Values estimated by a neural network for real and hypothetical materials

ML-r²SCAN shifted to the HSE06 gap predicts that trigonal potassium thallium cobalt fluoride KTlCoF₆ [P3̄1c] has a refractive index at 589 nm of 1.6.

ML-r²SCAN shifted to the HSE06 gap gives monoclinic strontium lanthanum aluminum sulfide SrLaAlS₄ [P2₁/m] a refractive index at 589 nm of 2.4.

ML-r²SCAN+U shifted to the HSE06 gap gives monoclinic magnesium tungsten fluoride MgWF₅ [C2/c] a refractive index at 589 nm of 1.5.

ML-r²SCAN shifted to the HSE06 gap with spin–orbit coupling gives tetragonal cesium thallium iodide CsTl₂I₃ [I4/mmm] a refractive index at 589 nm of 2.4.

ML-r²SCAN+U shifted to the HSE06 gap gives monoclinic iron molybdenum oxide Fe₃MoO₆ [C2] a refractive index at 589 nm of 2.7.

ML-r²SCAN+rVV10 shifted to the HSE06 gap gives orthorhombic lanthanum yttrium telluride La₃YTe₆ [Immm] a refractive index at 589 nm of 3.3.

ML-r²SCAN+rVV10 shifted to the HSE06 gap gives triclinic C₁₈H₁₆N₂Mn [P1̄] a refractive index at 589 nm of 1.9.

ML-r²SCAN shifted to the HSE06 gap gives orthorhombic Y₃O₃(BO₃) [Cmc2₁] a refractive index at 589 nm of 1.9.

ML-r²SCAN+U+rVV10 shifted to the HSE06 gap predicts that monoclinic Cs₂WOBr₅ [C2/m] has a refractive index at 589 nm of 2.2.

ML-r²SCAN+rVV10 shifted to the HSE06 gap predicts that orthorhombic strontium gallium oxide Sr₂Ga₂O₅ [Pbam] has a refractive index at 589 nm of 1.9.

ML-r²SCAN+rVV10 shifted to the HSE06 gap gives rhombohedral cesium thallium lead bromide Cs₃Tl₃PbBr₈ [R3̄m] a refractive index at 589 nm of 1.9.

ML-r²SCAN shifted to the HSE06 gap gives Mg6Ti2VO5N4 [P2/c] a refractive index at 589 nm of 2.5.

ML-r²SCAN shifted to the HSE06 gap predicts that hexagonal Li₃EuSi₂O₇ [P6₃/mmc] has a refractive index at 589 nm of 1.6.

ML-r²SCAN shifted to the HSE06 gap gives orthorhombic Sc₂(TeO₃)₃ [Pnma] a refractive index at 589 nm of 2.1.

ML-r²SCAN shifted to the HSE06 gap predicts that KCoF5 [P-1] has a refractive index at 589 nm of 1.7.

ML-r²SCAN+rVV10 shifted to the HSE06 gap gives MgZn8Co4Hg2O24 [P1] a refractive index at 589 nm of 2.9.

ML-r²SCAN+rVV10 shifted to the HSE06 gap predicts that K5AuO2I2 [Pbam] has a refractive index at 589 nm of 1.8.

ML-r²SCAN shifted to the HSE06 gap gives monoclinic LaGdB₃H₁₅ [C2/m] a refractive index at 589 nm of 1.8.

ML-r²SCAN+rVV10 shifted to the HSE06 gap predicts that BiOF [P4/nmm] has a refractive index at 589 nm of 2.2.

ML-r²SCAN+rVV10 shifted to the HSE06 gap predicts that orthorhombic Rb₆H₄S [Cmcm] has a refractive index at 589 nm of 1.8.

ML-r²SCAN shifted to the HSE06 gap gives Rb2Ba2NpO6 [C2/m] a refractive index at 589 nm of 1.8.

ML-r²SCAN+rVV10 shifted to the HSE06 gap predicts that trigonal ZnAlSiSb₃ [P3̄] has a refractive index at 589 nm of 4.4.

ML-r²SCAN+rVV10 shifted to the HSE06 gap gives Ag18H12N2S2 [C2] a refractive index at 589 nm of 3.4.

ML-r²SCAN+U predicts that Pb2ThO4 [P4/nmm] has a refractive index at 589 nm of 2.4.

ML-r²SCAN+rVV10 shifted to the HSE06 gap gives monoclinic sodium copper cadmium bromide Na₂Cu₂CdBr₆ [C2/m] a refractive index at 589 nm of 2.0.

ML-r²SCAN+rVV10 shifted to the HSE06 gap predicts that monoclinic rubidium lithium silver arsenide RbLi₃Ag₂As₂ [Pm] has a refractive index at 589 nm of 3.8.

ML-r²SCAN shifted to the HSE06 gap predicts that monoclinic palladium gold molybdenum oxide PdAuMoO₆ [C2/c] has a refractive index at 589 nm of 3.5.

ML-r²SCAN+rVV10 shifted to the HSE06 gap predicts that orthorhombic Sn(SCSb)F [Pnma] has a refractive index at 589 nm of 3.2.

ML-r²SCAN+rVV10 shifted to the HSE06 gap gives monoclinic CH₇N₇O₄ [Pc] a refractive index at 589 nm of 1.8.

ML-r²SCAN+rVV10 shifted to the HSE06 gap predicts that CsLiAu2Se2 [Amm2] has a refractive index at 589 nm of 2.5.

ML-r²SCAN shifted to the HSE06 gap gives hexagonal lithium vanadium hydride Li₃VH₇ [P6₃/mmc] a refractive index at 589 nm of 2.1.

ML-r²SCAN+U shifted to the HSE06 gap gives orthorhombic strontium molybdenum aluminum oxide Sr₂MoAlO₅ [Ima2] a refractive index at 589 nm of 2.1.